Estimates, from a fitted model

For each compound: ML-estimated Debye temperature [K]; ML-estimated heat of formation [eV atom⁻¹]; ML-estimated shear modulus [gigapascals]
Ag2Ti2P2O: 300 -1.1 49.3
tetragonal BaIrTm3 [#107]: 146 -0.47 18.8
Al3Ni4Ge4: 392 -0.41 57
KSr2Fe4: 205 0.14 14.2
TeAuIn5: 150 -0.22 15.9
Mg2Nb2FeRh5 [P4/mbm]: 333 -0.46 74
Li0.4Mg0.6: 401 -0.07 15.6
Sr2CoZn2P2O2 [I4/mmm]: 294 -1.5 45.1